Estimates from a network trained on simulations for possibly hypothetical materials:

Calculations on the (001) Sr4HfO6 surface in P4/n, #85 with ML-r2SCAN yield a surface energy of 0.81 J/m².
With ML-r2SCAN+rVV10, we obtain for the (11-21) MnTi6S8 surface in P-3, #147 a surface energy of 1.11 J/m².